Rough figures, taken from calculations and perturbed at random

approximate DFT-HSE06 run on wurtzite aluminium nitride (P63mc, no. 186), complex formed by the H interstitial and a Hf dopant on an Al site finished: charge-state transition level (0/-) referenced to the VBM = 5.98 eV
approximate DFT-HSE06 run on hafnium zirconate (Pc, no. 7), complex formed by a C dopant on an O site and an Al dopant on a Zr site, ordered alloy phase finished: pair binding energy for EF at the CBM (> 0 is attractive) = -0.43 eV
approximate DFT-HSE06 run on monoclinic HfO2 (P21/c), Mg on Hf's site next to Nb on Hf's site finished: charge-state transition level (2-/3-) referenced to the VBM = 5.04 eV
approximate DFT-HSE06 run on tetragonal strontium titanium trioxide (I4/mcm, no. 140), complex formed by a Mg dopant on a Ti site and an Al dopant on a Ti site (remark: sensitive to the host's soft mode; the perfect host can distort, which the reference lacks; the host may rearrange around Al_Ti–Mg_Ti(0)) finished: charge-state transition level (0/-) referenced to the VBM = 0.81 eV